Estimated by a model fitted to DFT

Crystal & Functional & Remark & Result \\
\hline
V3Sb(111)/MgAl2C2(0001) & ML-r2SCAN+rVV10 & this method failed a lab check: work of separation & separation work 2.93 J m-2 \\
indium niobate (010)/CaPtO3(110) & ML-r2SCAN+rVV10 & - & separation work 1.98 J m-2 \\
C2/m Hf2Te(001) on Pm-3m CoAl(110) & ML-r2SCAN+rVV10 & - & separation work 1.82 J m-2 \\
CuAl(001)/lanthanum monosulfide (100) & ML-r2SCAN+rVV10 & - & separation work 1.67 J m-2 \\
Fm-3m PrH2(111) on Cmmm Nb5B6(010) & ML-r2SCAN+rVV10 & - & separation work 2.66 J m-2 \\
copper germanide (001)/tellurium dioxide (101) & ML-r2SCAN+rVV10 & this method failed a lab check: work of separation & separation work 0.91 J m-2 \\
holmium monotelluride (100)/HgIn(10-14) & ML-r2SCAN+rVV10 & - & separation work 1.12 J m-2 \\
tantalum hemicarbide (01−12) covered by gold(111) & ML-r2SCAN+rVV10 & this method has passed no lab check, and failed one on pairs that react & ideal work of separation (W_sep) 3.4 J m-2 \\
Ba3As2O8(01-12)/zinc aluminate (110) & ML-r2SCAN+rVV10 & - & separation work 1.69 J m-2 \\
PtSb(10-10)/copper indium diselenide (101) & ML-r2SCAN+rVV10 & this method failed a lab check: work of separation & separation work 0.66 J m-2 \\
Fm-3m VN(100) on Pnma PdGe(011) & ML-r2SCAN+rVV10 & - & separation work 1.37 J m-2 \\
chromium aluminum carbide (0001)/tantalum(110) & ML-r2SCAN+rVV10 & - & separation work 5.55 J m-2 \\
gold(110)/Pm(0001) & ML-r2SCAN+rVV10 & - & separation work 3.26 J m-2 \\
zirconium digermanide (021)/hafnium disilicide (021) & ML-r2SCAN+rVV10 & - & separation work 2.99 J m-2 \\
nickel germanide (001)/nickel(111) & ML-r2SCAN+rVV10 & - & separation work 3.3 J m-2 \\
germanium(111)/indium phosphide (111)B & ML-r2SCAN+rVV10 & - & separation work 1.82 J m-2 \\
zirconium(0001)/molybdenum diselenide (0001) & ML-r2SCAN+rVV10 & this method failed a lab check: work of separation & separation work 2.28 J m-2 \\
hafnium digermanide (010)/copper(111) & ML-r2SCAN+rVV10 & - & separation work 2.94 J m-2 \\
yttrium oxyfluoride (0001)/barium fluoride (111) & ML-r2SCAN+rVV10 & - & separation work 0.52 J m-2 \\
barium tungstate (001) covered by calcium(001) & ML-r2SCAN+rVV10 & this method failed a lab check: a work of adhesion's change between two substrates & ideal work of separation (W_sep) 0.83 J m-2 \\
P-62m CaAgAs(10-10) on P63mc CdS(0001)A & ML-r2SCAN+rVV10 & - & separation work 1.28 J m-2 \\
Sr2PdO3(001)/copper gallium diselenide (110) & ML-r2SCAN+rVV10 & - & separation work 0.57 J m-2 \\
AuSn(0001)/potassium selenide (110) & ML-r2SCAN+rVV10 & this method failed a lab check: work of separation & separation work 0.82 J m-2 \\
Fm-3m Pd(100) on Pm-3m MgAg(100) & ML-r2SCAN+rVV10 & - & separation work 3.56 J m-2 \\
tantalum trisulfide (10-1)/hafnium monosilicide (001) & ML-r2SCAN+rVV10 & - & separation work 0.91 J m-2 \\
platinum(111)/Pt3Si(110) & ML-r2SCAN+rVV10 & - & separation work 3.72 J m-2 \\
hexagonal cadmium sulfide (11-20)/rubidium bromide (100) & ML-r2SCAN+rVV10 & - & separation work 0.38 J m-2 \\
I4/m Nb5Se4(100) on Ibam Ba2ZnSb2(010) & ML-r2SCAN+rVV10 & this method failed a lab check: work of separation & separation work 0.3 J m-2 \\
Zr3AlN(021)/silver aluminum sulfide (101) & ML-r2SCAN+rVV10 & this method failed a lab check: work of separation & separation work 2.48 J m-2 \\
Sr3SnO(100)/AgScO2(01-12) & ML-r2SCAN+rVV10 & this method failed a lab check: work of separation & separation work 1.49 J m-2 \\
magnesium fluoride (100) covered by vanadium(110) & ML-r2SCAN+rVV10 & this method failed a lab check: a work of adhesion's change between two substrates & ideal work of separation (W_sep) 0.81 J m-2 \\
gold(110)/LaGa2(10-12) & ML-r2SCAN+rVV10 & - & separation work 2.94 J m-2 \\